ML-r2SCAN predicts that LaRhAs in P213 has a highest phonon frequency of 251 cm-1.
ML-r2SCAN gives Ni7Au6Ge2 in Fd-3m a highest phonon frequency of 252 cm-1.
ML-r2SCAN gives KMgAsO4 in P21/c, #14 a highest phonon frequency of 944 cm-1.
ML-r2SCAN+U predicts that Cs2Ta6VCl18 in P21/m, #11 has a highest phonon frequency of 350 cm-1.